# ML estimates (not simulated directly)

When MoP on 6H-SiC(000-1) is calculated with ML-r2SCAN, the interfacial energy per unit area (γ_int) is 1.64 J m⁻².
We ran ML-r2SCAN on a crystalline Ni3Co/a-HfO2 stack (remark: a learned potential made the glass; this method failed a lab check) and found that its gate electrode EWF is 4.56 eV.